ML estimates for possibly hypothetical materials (not calculations):

With ML-r²SCAN, quasi-harmonic to first order, we obtain for Hf5Nb4Co3Si6C2 in Cmcm a r2SCAN-calculated average linear thermal expansivity at T = 300 K of 6.8 10⁻⁶/K.
Calculations on the VPd2/Si(001) interface, with La segregation with ML-r²SCAN with HSE06 band edges (remark: this method failed a lab check) yield an n-type SBH of 0.47 eV.
Calculations on the La-Sr-Cu compound La5Sr4Cu in P4/mmm with ML-r2SCAN yield a G of 11.8 GPa.
With ML-r²SCANh, we obtain for Ca16ZrGe15O48 in P-1 a predicted VBM–CBM gap of 4.10 eV.
Calculations on the point defect V_Li in Li3AuSe2 (lithium gold selenide) in I4_132 with ML-HSE06 (remark: further charges may be stable) yield a (1-/0) charge transition level above the VBM of 0.26 eV.
Calculations on the interface between Hf3Sn and a-ZrO2 with ML-r2SCAN (remark: a learned potential made the glass) yield a work of separation with slabs frozen at the interface geometry of 3.20 J m⁻².
Calculations on Ti5ZnSb3 in P63/mcm with ML-r²SCAN+rVV10 yield a predicted VBM–CBM gap of 0.00 eV.
Calculations on amorphous Co61Al25Ba14 oxide with ML-r²SCAN with HSE06's shift (remark: a learned potential made the glass; this method failed a lab check) yield a predicted Tauc gap of 3.94 eV.
Calculations on AsSe6Cl3 in R-3c with ML-r²SCAN+rVV10 yield a Tr(κL)/3 of the isotopically pure material at 300 K (BTE, r2SCAN functional) of 0.68 W m⁻¹ K⁻¹.
With ML-HSE06+SOC, we obtain for CdSe0.0625Te0.9375/CdTe on CdTe(001) (remark: this method failed a lab check) a valence band offset (CdSe0.0625Te0.9375 relative to CdTe) of -0.01 eV.
With ML-r2SCAN, we obtain for ScCoB (scandium cobalt boride) in Pnma a G of 87 GPa.
Calculations on Na4Mn6Ge2B3C5 in P6_3/mmc with ML-r2SCAN yield an electron-phonon resistivity at 300 K of 46.2 micro-ohm cm.
Calculations on the interface between Co3Rh and a-ZrO2, interfacial oxygen 2 nm⁻² with ML-r2SCAN (remark: a learned potential made the glass) yield a work of separation with slabs frozen at the interface geometry of 2.28 J m⁻².
With ML-r2SCAN, we obtain for RbAgInF5 (rubidium silver indium fluoride) in Imma an enthalpy of formation of -2.46 eV atom⁻¹.
Calculations on P4/nmm ZrSiSe(001) on I4/mmm Na3PaF8(001) with ML-r²SCAN+rVV10 with HSE06 band edges (remark: this method failed a lab check) yield an n-type SBH of 3.32 eV.
Calculations on the Zr-terminated orthorhombic perovskite-type CaZrO3(010)–Ag(001) interface with ML-r²SCAN+rVV10 with HSE06 band edges yield an n-type SBH of 2.21 eV.